- GaYBa2O5 (No. 2): ML-DFT-HSE06 optical permittivity ε_opt 3.57
- Al27AsP26 (No. 216), (110) slab: ML-DFT-r2SCAN E_vac − E_VBM 5.96 eV
- WMnLi6Sr2O10 (No. 14): ML-DFT-r2SCAN r2SCAN-BTE orientationally averaged lattice thermal conductivity at room temperature in the isotopically pure limit 2.94 W m⁻¹ K⁻¹
- AlZn6Ag2 (No. 15): ML-DFT-r2SCAN formation enthalpy 0.03 eV atom⁻¹
- a-Co0.41Si0.26H0.33 (2.014 g/cc): ML-DFT-r2SCAN (remark: a learned potential made the glass) static relative permittivity 14.3
- CdLi2GeO4 (No. 62): ML-DFT-r2SCAN estimated Eg 3.04 eV
- Mg4Ca5 (No. 139): ML-DFT-r2SCAN ωp 4.33 eV
- interface between PdBi2 and ZnO(000-1): ML-DFT-r2SCAN interfacial energy γ 1.07 J m-2